Crystal & Symmetry & Case & Theory & Remark & Result \\
\hline
TbTl$_{2}$CO$_{6}$ & No. 2 & at 300 K & ML-r2SCAN meta-GGA & - & monoisotopic lattice thermal conductivity 0.99 W/(m K) \\
YZn$_{3}$As$_{3}$ & No. 40 & - & ML-r2SCAN meta-GGA & - & electronic contribution to the dielectric constant from r2SCAN 13.3 \\
SrZnF4 & Pnma & - & ML-r2SCAN meta-GGA & - & static relative permittivity 10.1 \\
a-Si$_{0.28}$Sb$_{0.12}$Te$_{0.33}$S$_{0.27}$ & - & - & ML-r2SCAN+rVV10 & a learned potential made the glass & energy of formation ΔE$_{f}$ -0.25 eV/atom \\
AuSn$_{2}$Sb & No. 160 & - & ML-r2SCAN+rVV10 & - & heat of formation 0.00 eV/atom \\
BaIr$_{2}$O$_{4}$ & No. 1 & - & ML-r2SCAN+U and HSE06 & - & static relative permittivity 12.7 \\
LaY(BF$_{4}$)$_{6}$ (10$\bar{1}$1) & No. 148 & - & ML-r2SCAN+U & - & valence band maximum below the vacuum level 10.11 eV \\
a-Ti$_{0.21}$Ag$_{0.13}$Ge$_{0.32}$S$_{0.34}$ & - & - & ML-r2SCAN+rVV10 & a learned potential made the glass & elastic modulus 62 GPa \\
a-Ge$_{0.15}$As$_{0.22}$Sb$_{0.12}$Se$_{0.06}$S$_{0.45}$ & - & - & ML-r2SCAN+D3 & a learned potential made the glass & per-atom formation energy -0.14 eV/atom \\
Cu12Si3SnO20 & Ccce & at 300 K & ML-r2SCAN meta-GGA & - & monoisotopic lattice thermal conductivity 3.7 W/(m K) \\
SrTeO$_{4}$ & No. 60 & - & ML-r2SCAN meta-GGA & - & average LTC at 300 K excluding isotope scattering, from r2SCAN Boltzmann transport calculations 3.03 W/(m K) \\
Tb$_{4}$C$_{2}$N (10$\bar{1}$4) & No. 166 & - & ML-r2SCAN meta-GGA & - & γ$_{surf}$ 1.02 J/m2 \\
ZrFe$_{2}$P$_{2}$ (112) & No. 139 & - & ML-RPBE & - & adsorption energy of atomic nitrogen at the GGA-RPBE level -0.40 eV \\
a-Si$_{0.75}$Mg$_{0.14}$Al$_{0.11}$O$_{1.81}$ & - & - & ML-r2SCAN meta-GGA & a learned potential made the glass & per-atom formation energy -2.93 eV/atom \\
single-layer GaSe supported on Cu$_{3}$Au(111) & - & - & ML-r2SCAN+rVV10 & - & ideal work of separation (unrelaxed) 0.56 J/m2 \\
Si$_{1-x}$Ge$_{x}$ (x = 0.75)/GaAs$_{1-x}$Sb$_{x}$ (x = 0.5) interface grown on InP(001) & - & - & ML-HSE06 + SOC & this method failed a lab check & conduction band offset ΔE$_{c}$ (positive if lower in Si$_{0.25}$Ge$_{0.75}$) 0.26 eV \\
Hf2NiMg3 & P63/mmc & (21-30) surface & ML-r2SCAN meta-GGA & - & γ$_{surf}$ 1.34 J/m2 \\
Hf$_{2}$NbC$_{3}$ & No. 164 & - & ML-r2SCAN meta-GGA & - & modulus of elasticity in shear 209 GPa \\
P42/mnm Bi2MgO6(100) on Pna21 MgSiN2(010) & - & - & ML-r2SCAN+rVV10 with HSE06 band edges & - & valence band offset ΔE$_{v}$ (positive if lower in MgSiN$_{2}$) -0.54 eV \\
Al$_{2}$O$_{3}$ with a Lu$_{3}$Ti metal gate & - & - & ML-r2SCAN meta-GGA & a learned potential made the glass; this method failed a lab check & eWF 3.39 eV \\
two-layer Mn$_{2}$Bi$_{2}$S$_{5}$ & - & - & ML-r2SCAN+rVV10 & this method failed a lab check & interfacial work of separation 0.360 J/m2 \\
Y$_{3}$RhInAl$_{2}$Ge$_{2}$ & No. 38 & - & ML-r2SCAN meta-GGA & - & Drude plasma energy ħΩ_p 2.69 eV \\
Ca$_{2}$PdO$_{4}$ & No. 55 & Ho$_{Ca}$ & ML-HSE06 hybrid DFT & further charges may be stable; 4f levels left out & acceptor level (−1/0) above E$_{v}$ 2.22 eV \\
V$_{4}$Cr$_{5}$ & No. 139 & - & ML-DFT-LDA & - & modulus of elasticity in shear 77 GPa \\
Cs$_{4}$TiSiAs$_{4}$ (210) & No. 23 & - & ML-r2SCAN meta-GGA & - & valence band maximum below the vacuum level 2.28 eV \\
thortveitite-structured Y$_{2}$Si$_{2}$O$_{7}$(110) covered by Ni(001) & - & - & ML-r2SCAN+rVV10 with HSE06 band edges & - & electron barrier height 2.46 eV \\
a-Ta$_{0.82}$Si$_{0.1}$Ti$_{0.05}$Ga$_{0.03}$O$_{2.4}$ & - & - & ML-r2SCAN meta-GGA & a learned potential made the glass & static dielectric constant 16.4 \\
Ca$_{12}$Ta$_{10}$Ti$_{2}$O$_{41}$ & No. 136 & - & ML-r2SCAN meta-GGA & - & heat of formation -3.33 eV/atom \\
Ta$_{5}$Sb$_{4}$/Ga$_{2}$AsSb(110) interface & - & - & ML-r2SCAN meta-GGA & - & interfacial energy σ 0.90 J/m2 \\
PbPtO2 & Imma & neutral O vacancy, O-rich & ML-r2SCAN+U & - & defect formation enthalpy ΔH$_{f}$ 2.77 eV \\
CuZn(110) on Cu2O(111) (cuprite structure) & - & - & ML-r2SCAN+rVV10 with HSE06 band edges & - & electron barrier height 1.04 eV \\
Rb3Mn13CoCu11N6O44 & R3 & - & ML-r2SCAN+U & without LO-TO splitting & highest Γ-point phonon frequency 1039 cm-1 \\